# Machine-learning estimates for known or invented materials

compound  space group  functional  estimated band gap [eV]
NaAg$_{2}$MnCl$_{6}$  P1, No. 1  ML-DFT-HSE06  0.28
Co$_{24}$Si$_{4}$GeC$_{3}$  Amm2, No. 38  ML-DFT-HSE06  0.00
RhCu$_{2}$Zn$_{5}$  I4/mmm, No. 139  ML-DFT-HSE06  0.00
Ac$_{3}$PuSe$_{3}$  R3c, No. 161  ML-HSE06 with spin-orbit coupling  0.00
La2GdYO6  Pmc21  ML-DFT-HSE06  5.70
SrCa$_{2}$CoF$_{8}$  P2/m, No. 10  ML-DFT-HSE06  5.58
IrICl2  P-1  ML-DFT-HSE06  2.65
CaBiAl$_{2}$O$_{5}$F  P4/m, No. 83  ML-DFT-HSE06  3.93
Cr5P3  P63/mcm  ML-DFT-HSE06  0.00
USc$_{2}$Te$_{6}$  Immm, No. 71  ML-DFT-HSE06  0.00
RbTlAgCl$_{3}$  P2$_{1}$/m, No. 11  ML-DFT-HSE06  3.73
Li$_{2}$MoTe$_{3}$  P1, No. 1  ML-DD-r2SCANH with spin-orbit coupling  0.77
YPd$_{3}$Pt$_{8}$W$_{4}$  Cmmm, No. 65  ML-DFT-HSE06  0.00
RbAg2IrCl6  R-3  ML-evGW0  4.70
Ba$_{2}$SrAcAs$_{3}$S$_{4}$N$_{4}$  P$\bar{1}$, No. 2  ML-DFT-HSE06  2.55
ScIn$_{7}$GaCo$_{7}$O$_{24}$  P$\bar{1}$, No. 2  ML-DFT-HSE06  3.44
Li2FeSiSe4  Pc  ML-DFT-HSE06  2.90
LiTl$_{2}$GaSiPb$_{2}$Se$_{7}$  P3c1, No. 158  ML-DD-r2SCANH with spin-orbit coupling  1.69
GdGeSbO6  P312  ML-DFT-HSE06  5.43
K2NaLi3As2S8  P-4  ML-DFT-HSE06  2.99
Li$_{2}$MgSnSe$_{4}$  P2$_{1}$, No. 4  ML-DFT-HSE06  2.81
CaYAgS$_{3}$  Cmcm, No. 63  ML-G0W0 with spin-orbit coupling  3.01
Hf$_{5}$Al$_{2}$C$_{3}$  R$\bar{3}$m, No. 166  ML-DFT-HSE06  0.00
YMgCu5Ni5  C2/m  ML-DFT-HSE06  0.00